Machine-learning estimates

Compound & Space group & Case & Functional & Remark & Result \\
\hline
Ge9TeS9 & Cm & - & ML-r2SCAN+rVV10 & - & effective mass (holes) 0.69 m_e \\
largely disordered Sc3Ir/amorphous Al2O3 & - & - & ML-r²SCAN & a learned potential made the glass; this method failed a lab check & effective work function of the metal on the dielectric 3.38 eV \\
Sr2PdS3 & C2/c & - & ML-G0W0 with spin-orbit coupling & - & predicted band-gap energy 1.89 eV \\
Sr2P2S6 & P2_1/c & (10-1) surface plane & ML-r2SCAN+rVV10 & - & valence band maximum below the vacuum level 5.98 eV \\
CaMo2O4(PO4)2 & P2_1/c & - & ML-HSE & - & high-frequency dielectric constant 3.23 \\
amorphous Si64Sr23Sc13 oxynitride with 20% N & - & - & ML-r²SCAN & a learned potential made the glass & energy of formation per atom -2.73 eV per atom \\
SrCaU2O8 & C2/m & - & ML-r²SCAN & - & predicted band-gap energy 2.32 eV \\
HgAlCl4 (2L) & - & - & ML-r2SCAN+rVV10 & this method failed a lab check & energy per unit area required to separate the layers 0.189 J m-2 \\
largely disordered HfIr/amorphous HfO2, with 4.5 interfacial O atoms per nm² & - & - & ML-r²SCAN & a learned potential made the glass & unrelaxed work of separation 4.19 J m-2 \\
AgCr2GeS4 & I-42m & - & ML-r²SCAN & - & bulk modulus K 72 GPa \\
K2Nb3Te6 & C2/m & (131) surface plane & ML-r²SCAN & - & surface energy σ 0.25 J m-2 \\
crystalline Ni3In/amorphous ZrO2 & - & - & ML-r²SCAN & a learned potential made the glass; this method failed a lab check & effective work function of the metal on the dielectric 4.27 eV \\
single-layer Bi2Te3 on a TiS2 electrode & - & - & ML-r2SCAN+rVV10 with HSE06 band edges & this method failed a lab check & electron injection barrier 0.45 eV \\
ordered K0.5Na1.5S & P-3m1 & - & ML-GW (G₀W₀@HSE06) & - & predicted band-gap energy 4.84 eV \\
Ag2PtF6 & P-3m1 & - & ML-r²SCAN & without LO-TO splitting & highest phonon wavenumber at q = 0 (without LO–TO splitting) 573 cm-1 \\
KVO2(PoO4)·H2O & P21/c & (100) surface & ML-r²SCAN & - & valence band maximum below the vacuum level 6.37 eV \\
amorphous Ba0.9Lu0.1O1.05/GaN & - & - & ML-r2SCAN with hybrid band edges & a learned potential made the glass; this method failed a lab check & conduction band offset ΔE_c (positive if lower in GaN) 0.78 eV \\
NaZr2O4(OH) (2L) & - & - & ML-r2SCAN+rVV10 & this method failed a lab check & energy per unit area required to separate the layers 0.487 J m-2 \\
perovskite SmTiO3 & - & (121) surface plane, from the bulk band edges & ML-HSE & 4f levels left out & valence band maximum below the vacuum level 3.93 eV \\
HgZnAsBr & P-43m & - & ML-HSE & - & predicted band-gap energy 1.78 eV \\
Sc3LuBeS7 & P63 & - & ML-r²SCAN & - & m_e* 1.14 m_e \\
AgCd2GaSe4 & I-42m & - & ML-r²SCAN & - & m_e* 0.103 m_e \\
Ti4Si4Se2SO & Pmma & - & ML-r2SCAN+rVV10 & - & shear modulus 63 GPa \\
Fm-3m Cu(111) on P63/mmc BaAgSb(10-10) & - & - & ML-r2SCAN+rVV10 with HSE06 band edges & this method failed a lab check & electron injection barrier 0.56 eV \\